# Output of a DFT surrogate

Task: estimate the ML-DFT-r2SCAN result for monoclinic Pd6AgAu2 (C2/m).
Answer: ħω_p 4.51 eV

Task: estimate the ML-DFT-r2SCAN result for Ta-doped Ni at 700 K.
Answer: intergranular segregation free energy -0.51 eV

Task: estimate the ML-r²SCAN+rVV10 result for orthorhombic MgAg2GeSe4 (I222).
Answer: estimated band-gap energy 0.41 eV

Task: estimate the ML-DFT-r2SCAN result for cubic CaReSi3Mo (P-43m).
Answer: resistivity ρ at 300 K 100 micro-ohm cm